Estimates, from a fitted model

For each compound: ML-estimated photoemission threshold [electron-volts]; ML-estimated enthalpy of formation [eV/atom]; ML-estimated volume per atom V₀ [Å³/atom]
Hf2Ge3SeN6 is 6.35, -0.8, 13.90
InCu3S3 is 5.28, -0.47, 17.97
cubic TiZnRbF6 [Fd-3m] is 5.53, -3.2, 14.69
Sn3EuCa3B3O15 is 6.58, -2.8, 11.91
Si(Zn2S3)2 [Cc] is 7.03, -1.0, 19.80
CH6NSnF3 is 7.38, -1.0, 10.12
ZnSrSF is 5.39, -2.5, 18.25
cubic Sn3As4 [Fd-3m] is 5.21, -0.09, 24.9
platinum difluoride is 6.53, -1.2, 13.64
CH6ClPbF3 is 7.67, -1.0, 11.88
thallium tetrachlorogallate is 8.08, -1.3, 29.6
Mn2Ga4Zn3Se3S8 is 6.49, -0.9, 22.0
Ti2Ba3Rb3F12 is 2.93, -3.5, 18.46
FeBaSF is 4.44, -2.3, 19.65
ZrSe1.61S0.39 is 6.36, -1.6, 24.6
CoFSeSn is 5.05, -1.0, 17.79
Cd0.99Ca0.01GeAs2 is 5.27, -0.12, 24.8
CuSnB2O6 is 7.51, -2.1, 9.67